Task: estimate the ML-r2SCAN result for Sc0.67Si0.31Mg0.02O1.645 glass (remark: a learned potential made the glass).
Answer: energy of formation (E_form) -3.4 eV/atom

Task: estimate the ML-r2SCAN result for silicon strontium oxynitride glass (Sr/(Si+Sr) = 0.36, N/(N+O) = 0.14) (remark: a learned potential made the glass).
Answer: energy of formation (E_form) -2.8 eV/atom

Q: What does ML-r2SCAN give for Si0.66Sr0.28La0.06O1.69 glass (remark: a learned potential made the glass)?
A: The energy of formation (E_form) is -3.1 eV/atom.

Q: What does ML-r2SCAN give for Mg0.46Al0.45Ta0.09O1.36 glass (remark: a learned potential made the glass)?
A: The energy of formation (E_form) is -3.0 eV/atom.

Task: estimate the ML-r2SCAN result for Si0.51Al0.29Sc0.12Ta0.08O1.835 glass (remark: a learned potential made the glass).
Answer: energy of formation (E_form) -3.1 eV/atom

Task: estimate the ML-r2SCAN result for Ti0.45Si0.2Sc0.18Al0.17O1.825 glass (remark: a learned potential made the glass).
Answer: energy of formation (E_form) -3.1 eV/atom

Q: What does ML-r2SCAN give for Al0.57Si0.19Mg0.16Sc0.08O1.515 glass (remark: a learned potential made the glass)?
A: The energy of formation (E_form) is -3.1 eV/atom.

Q: What does ML-r2SCAN+D3 give for Si0.09Te0.21S0.7 glass (remark: a learned potential made the glass)?
A: The energy of formation (E_form) is -0.1 eV/atom.

Q: What does ML-r2SCAN give for amorphous Si65Al20Y15 oxynitride with 24% N (remark: a learned potential made the glass)?
A: The energy of formation (E_form) is -2.6 eV/atom.

Q: What does ML-r2SCAN give for Al0.44Y0.22Si0.19Sc0.15O1.595 glass (remark: a learned potential made the glass)?
A: The energy of formation (E_form) is -3.3 eV/atom.

Task: estimate the ML-r2SCAN result for Si0.45Ta0.28La0.2Al0.07O2.005 glass (remark: a learned potential made the glass).
Answer: energy of formation (E_form) -3.1 eV/atom

Q: What does ML-r2SCAN give for glassy Si–Ti–O (30.3 at.% Si, 3 at.% Ti and 66.7 at.% O) (remark: a learned potential made the glass)?
A: The energy of formation (E_form) is -2.9 eV/atom.

Q: What does ML-r2SCAN give for Ta0.59La0.41O2.09 glass (remark: a learned potential made the glass)?
A: The energy of formation (E_form) is -3.2 eV/atom.

Q: What does ML-r2SCAN+D3 give for As0.14Sb0.14Te0.54Se0.18 glass (remark: a learned potential made the glass)?
A: The energy of formation (E_form) is 0.0 eV/atom.

Q: What does ML-r2SCAN+D3 give for Ge0.26Te0.14Se0.6 glass (remark: a learned potential made the glass)?
A: The energy of formation (E_form) is -0.1 eV/atom.

Q: What does ML-r2SCAN give for Si0.58Al0.23Ti0.13La0.06O1.855 glass (remark: a learned potential made the glass)?
A: The energy of formation (E_form) is -3.0 eV/atom.

Q: What does ML-r2SCAN give for silicon aluminum oxynitride glass (Al/(Si+Al) = 0.27, N/(N+O) = 0.39) (remark: a learned potential made the glass)?
A: The energy of formation (E_form) is -2.1 eV/atom.

Task: estimate the ML-r2SCAN result for Al0.39Ta0.36Si0.25O1.985 glass (remark: a learned potential made the glass).
Answer: energy of formation (E_form) -3.0 eV/atom

Task: estimate the ML-r2SCAN+D3 result for Ga0.08As0.11Se0.81 glass (remark: a learned potential made the glass).
Answer: energy of formation (E_form) -0.1 eV/atom

Q: What does ML-r2SCAN give for amorphous Al62As22Sr16 oxide (remark: a learned potential made the glass)?
A: The energy of formation (E_form) is -2.9 eV/atom.

Task: estimate the ML-r2SCAN+D3 result for amorphous As17Ge6Se77 (remark: a learned potential made the glass).
Answer: energy of formation (E_form) 0.0 eV/atom

Q: What does ML-r2SCAN+D3 give for Ge0.14Si0.11Te0.17Se0.58 glass (remark: a learned potential made the glass)?
A: The energy of formation (E_form) is -0.2 eV/atom.

Q: What does ML-r2SCAN give for Si0.44Ti0.36Al0.2O1.9 glass (remark: a learned potential made the glass)?
A: The energy of formation (E_form) is -3.0 eV/atom.

Q: What does ML-r2SCAN give for amorphous Al44La38Sn18 oxide (remark: a learned potential made the glass)?
A: The energy of formation (E_form) is -3.1 eV/atom.